Read every value below as a machine-learned estimate of what the stated method would give, not as a calculation or measurement. Some random noise has been added.

Note on a defect pair in SiC (P63mc) with interstitial B next to a single Au atom replacing Si: binding energy (drop in energy from two distant neutral defects to one neutral pair) with ML-predicted HSE06 is 4.2 eV.
As for Mg occupying one W site in the first coordination shell of one Na atom adsorbed on the sheet in monolayer WS2 (remark: all defects neutral), the pairwise binding energy with ML-predicted HSE06 comes out at 2.6 eV.
With ML-predicted HSE06, the binding energy for As substituting for O immediately neighbouring a single Bi atom replacing O in TiO2 (I41/amd) (remark: all defects neutral) is 1.6 eV.
Here the binding energy for GeO2 (P3121) with a vacancy on the O sublattice sitting right next to Au substituting for Ge (remark: all defects neutral) is given by ML-predicted HSE06 as 4.3 eV.
Going by ML-predicted HSE06, the binding energy (cost of moving the two defects far apart, all species neutral) for the Cu_i defect adjacent to an interstitial Pt atom in zinc-blende GaP should be 1.0 eV.
System: zinc-blende GaAs containing a single F interstitial and substitutional Bi on the Ga site as nearest neighbours (remark: all defects neutral); functional: ML-predicted HSE06; binding energy: 1.6 eV.
The ML-predicted HSE06 number for the pair binding energy (energy of the isolated neutral defects minus that of the neutral pair) of one O atom in an interstitial position with one Mn atom in place of a host Cu atom as its nearest neighbour in Cu2O (Pn-3m) is about 2.8 eV.
For a defect pair in bulk 2H-WS2 with the Sn-on-W substitution next to F at a site normally held by S, we find the ML-predicted HSE06 neutral-pair binding energy (positive when the pair is more stable than its separate neutral parts) to be about 1.68 eV.
Result for a pair of adjacent defects in MgO (Fm-3m) comprising substitutional P on the Mg site and Cl substituting for O, ML-predicted HSE06 level, complex binding energy (sum of the two neutral formation energies minus that of the neutral pair): 0.43 eV.
For the nearest-neighbour pair of Fe substituting for Zn and Li on the Zn sublattice in zinc-blende ZnS, ML-predicted HSE06 gives the association energy (energy released on pairing, with all species neutral) as about 3.7 eV.
